Approximate values: calculated results with some random noise added.

For a Si<sub>0.6</sub>Zr<sub>0.4</sub>O<sub>2</sub>/GaAs gate stack (remark: a learned potential made the glass; this method failed its lab check), the valence band offset (hole barrier) expected from approximate r2SCAN with hybrid band edges is about 4.2 eV.
For the migration energy (E<sub>m</sub>) for three-dimensional transport for interstitial B (B<sub>i</sub>) diffusion in zinc-blende ZnS (triply positive), the approximate DFT-HSE06 value is about 1.15 eV.
For the metastable trap level E<sub>t</sub> − E<sub>v</sub> (2+/+) for the S–Cl complex (S<sub>O</sub>–Cl<sub>O</sub>) in β-Ga<sub>2</sub>O<sub>3</sub> (C2/m), the approximate DFT-r2SCAN value is about -0.2 eV.
The predicted binding energy E<sub>b</sub> for Cu<sub>Zn</sub><sup>0</sup> + V<sub>Zn</sub><sup>0</sup> ⇌ (Cu<sub>Zn</sub>-V<sub>Zn</sub>)<sup>0</sup> (energy cost of separating the pair) for the vacancy–Cu complex (V<sub>Zn</sub>–Cu<sub>Zn</sub>) in ZnO, using approximate DFT-r2SCAN, is about 0.4 eV.
Note on the N–As complex (N<sub>As</sub>–As<sub>Ga</sub>) in GaAs (remark: at or just beyond a band edge in HSE06): trap level E<sub>t</sub> − E<sub>v</sub> (+/0) with approximate DFT-HSE06 is about -0.19 eV.
Next is the C–C complex (C<sub>N</sub>–C<sub>N</sub>) in c-BN, where approximate DFT-r2SCAN puts the trap level E<sub>t</sub> − E<sub>v</sub> (-/2-) at about 1.85 eV.
The migration energy along [0 0 1] that approximate DFT-HSE06 assigns to interstitial Hf (Hf<sub>i</sub>) diffusion in zircon-type ZrSiO<sub>4</sub> (net charge +4) is about 1.10 eV.
Applied to the La–F complex (La<sub>Hf</sub>–F<sub>O</sub>) in ordered Hf<sub>0.5</sub>Zr<sub>0.5</sub>O<sub>2</sub> (Pc, ordered alloy), approximate DFT-r2SCAN gives the binding energy E<sub>b</sub> for F<sub>O</sub><sup>+</sup> + La<sub>Hf</sub><sup>-</sup> ⇌ (F<sub>O</sub>-La<sub>Hf</sub>)<sup>0</sup> (energy cost of separating the pair) as 0.46 eV.
Next is the Si<sub>0.5</sub>Ge<sub>0.5</sub>/amorphous Ti<sub>0.50</sub>(Si,Ge)0.50 interface (sample 7) with As in place of Si at site 1 of layer 3 (neighboring atoms: 3 Ge and 1 Si), where approximate r2SCAN (VASP, relaxed, k points: 4) puts the dopant segregation energy referenced to the bulk at about -0.5 eV.
For Mo on In's site next to Sn on In's site in bixbyite In2O3 (Ia-3), approximate DFT-HSE06 gives the binding energy E<sub>b</sub> for neutral defects (energy cost of separating the pair) as -0.42 eV.
The n-type Schottky barrier height that approximate r2SCAN with HSE06 band edges assigns to CuGa2 on AlN(0001) (remark: this method failed its lab check) is about 2.5 eV.
Approximate DFT-r2SCAN | the Si-on-Si<sub>0.75</sub>Ge<sub>0.25</sub>(001) heterojunction with Sb incorporated on an interfacial Ge or Si lattice site (0.83×10¹⁴ cm⁻²) (remark: the alloy is an ordered stand-in) | E(impurity at interface) − E(impurity in bulk Si) | 0.1 eV
Entry for a PtSTe/SnS van der Waals heterostructure (remark: this method failed a lab check: barrier for holes): approximate r2SCAN+rVV10 with HSE06 band edges E<sub>v</sub>(SnS) - E<sub>v</sub>(PtSTe) = 0.19 eV.
The approximate DFT-r2SCAN prediction for the migration energy along [0 1 0] of interstitial Ni (Ni<sub>i</sub>) diffusion in orthorhombic YF<sub>3</sub> (doubly positive, unpaired electrons: 2) is about 1.86 eV.
The approximate DFT-r2SCAN functional places the segregation energy from bulk In<sub>0.25</sub>Ga<sub>0.75</sub>As for Mg in place of Ga or In at the interface of In0.25Ga0.75As on GaAs(001) (0.78×10¹⁴ per cm²) at about 0.06 eV.
